{"formula": "CrSnAsO6", "sg": "P42nm, No. 102", "xc": "ML-r²SCAN+U", "remark": "without LO-TO splitting", "highest phonon wavenumber at q = 0 (without LO–TO splitting) [cm⁻¹]": 810}
{"formula": "(20-1)-oriented P2O5 surface", "sg": "C2/c, No. 15", "xc": "an ML model of the study of adsorption in HSE06 (starting from r²SCAN's structures)", "ΔE_ads(NH3) at the HSE06 level [eV]": -1.4}
{"formula": "Pd(CaF4)2", "sg": "C2/m", "case": "(010) surface, from the bulk band edges", "xc": "ML-r²SCAN+rVV10", "ionization energy [eV]": 8.9}
{"formula": "P-6m2 NbN(10-10) on Pnma SrV2O6(100)", "xc": "ML-r²SCAN+rVV10", "remark": "this method failed a lab check", "work of separation [J/m²]": 0.3}
{"formula": "CaNiIn4", "sg": "Cmcm, No. 63", "case": "indium–nickel anti-site defect pair, charge: 0", "xc": "ML-r2SCAN", "energy required to interchange two atoms on nearby lattice sites [eV]": 1.5}
{"formula": "La0.5Y0.5ScO3/NaTa0.5Sb0.5O3 interface on PbTiO3(001)", "xc": "an ML model of a dielectric-dependent hybrid + spin-orbit coupling", "remark": "this method failed a lab check", "conduction band discontinuity ΔEc (positive if higher in the second layer) [eV]": -1.8}
{"formula": "a-HfO2 with a Pt3Co overlayer", "xc": "ML-r2SCAN", "remark": "a learned potential made the glass; this method failed a lab check", "EWF [eV]": 5.0}
{"formula": "(111)-oriented Ti3Co4Cu surface", "sg": "P4/mmm, No. 123", "xc": "ML-r2SCAN", "E_vac − EF [eV]": 4.0}
{"formula": "Hf2BN", "sg": "R-3m", "xc": "ML-r2SCAN", "remark": "without LO-TO splitting", "highest phonon wavenumber at q = 0 (without LO–TO splitting) [cm⁻¹]": 660}
{"formula": "BaYPd2As2", "sg": "P-3m1, No. 164", "xc": "ML-r2SCAN", "free-carrier plasma frequency [eV]": 3.6}
{"formula": "Ca2Ir3Ge5", "sg": "Ibam, No. 72", "case": "iridium–germanium anti-site defect pair, charge: 0", "xc": "ML-r2SCAN", "energy required to interchange two atoms on nearby lattice sites [eV]": 1.5}
{"formula": "largely disordered LaMo on amorphous HfO2 with 2 O/nm² between them", "xc": "ML-r2SCAN", "remark": "a learned potential made the glass", "unrelaxed W_sep [J/m²]": 3.5}
{"formula": "VZn3/ZnO(000-1) interface", "xc": "ML-r2SCAN", "interfacial energy [J/m²]": 0.9}
{"formula": "(110)-oriented Dy3AlO6 surface", "sg": "Cmc21, No. 36", "xc": "ML-r2SCAN", "remark": "4f levels left out", "ionization energy [eV]": 5.4}
{"formula": "LaHfSbO6", "sg": "P-31c, No. 163", "xc": "ML-r2SCAN", "electronic dielectric constant": 3.8}
{"formula": "ZnBi3ON3", "sg": "P1, No. 1", "xc": "ML-r2SCAN", "electronic dielectric permittivity εel (r2SCAN meta-GGA)": 9}
{"formula": "(0001)-oriented Rb3TcF8 surface", "sg": "P63mc, No. 186", "case": "from the bulk band edges", "xc": "ML-r2SCAN", "ionization energy [eV]": 5.5}
{"formula": "Rb2O(100) with a ScAlO3(110) overlayer", "xc": "ML-r²SCAN+rVV10 with HSE06 band edges", "valence band discontinuity ΔEv (positive if higher in the film) [eV]": -3.8}
{"formula": "ordered MgSe0.5S0.5", "sg": "R-3m, No. 166", "xc": "ML-r2SCAN", "effective mass of electrons [m_e]": 0.4}
{"formula": "La3Al on amorphous HfSiO4", "xc": "ML-r2SCAN", "remark": "a learned potential made the glass", "unrelaxed W_sep [J/m²]": 2.6}
{"formula": "Sr10Mg3Sc5Mn8Re4", "sg": "P-3m1", "xc": "ML-r2SCAN", "B0 [GPa]": 33}
{"formula": "As(0001)/InGaAs2(100) [zincblende (110)] stack", "xc": "ML-r²SCAN+rVV10 with HSE06 band edges", "remark": "this method failed a lab check", "n-type Schottky barrier [eV]": 0.0}
{"formula": "Al2FeZn2", "sg": "P4/mbm", "case": "(301) surface", "xc": "ML-r2SCAN", "E_vac − EF [eV]": 4.3}
{"formula": "δ-NbN(100)/PtS(101) stack", "xc": "ML-r²SCAN+rVV10 with HSE06 band edges", "remark": "this method failed a lab check", "n-type Schottky barrier [eV]": 0.8}